{"compound": "Ni2SiO5", "space_group": "C2/m", "system": "(100) slab", "method": "ML-DFT (PBEsol)", "surface energy [J/m2]": 0.5}
{"compound": "CsErMgTe3", "space_group": "Cmcm", "system": "(101) slab", "method": "ML-r2SCAN meta-GGA", "surface energy [J/m2]": 0.3}
{"compound": "In5Rb2Bi5", "space_group": "C2/m", "system": "(22-1) surface", "method": "ML-r2SCAN+rVV10", "work function [eV]": 3.6}
{"compound": "calcium chromate", "space_group": "Cmcm", "system": "migration of the Ca interstitial, ion charge: 3, path: the easiest", "method": "ML-r2SCAN+rVV10 on a learned potential's paths", "migration barrier [eV]": 0.6}
{"compound": "Ti9NbSi2AsC7", "space_group": "R-3m", "system": "(01-12) slab", "method": "ML-r2SCAN meta-GGA", "surface energy [J/m2]": 1.8}
{"compound": "K2ZnF4", "space_group": "I4/mmm", "system": "(001) surface, from the bulk band edges", "method": "ML-HSE06 hybrid DFT", "ionization energy [eV]": 6.8}
{"compound": "zirconium silicon tantalum oxide glass (Si/(Zr+Si+Ta) = 0.32, Ta/(Zr+Si+Ta) = 0.15)", "method": "ML-r2SCAN meta-GGA", "remark": "a learned potential made the glass", "static dielectric constant": 14}
{"compound": "CsLiLa2S4", "space_group": "Cmcm", "method": "ML-r2SCAN+rVV10", "mean electron mass [m_e]": 0.7}
{"compound": "Zr2NbIr3", "space_group": "R-3m", "system": "(10-14) slab", "method": "ML-r2SCAN meta-GGA", "surface energy [J/m2]": 2.4}
{"compound": "film of a-Hf0.6Al0.4O1.8 on single-layer WSe2", "method": "ML-r2SCAN with hybrid band edges", "remark": "a learned potential made the glass; this method failed a lab check", "electron barrier [eV]": 1.6}
{"compound": "auerbakhite (Tl2MnAs2S5)", "method": "ML-DD-r2SCANH with spin-orbit coupling", "estimated band gap [eV]": 2.3}
{"compound": "Ba2YTi3O8", "space_group": "P4/mmm", "method": "ML-HSE06 hybrid DFT", "estimated band gap [eV]": 0.0}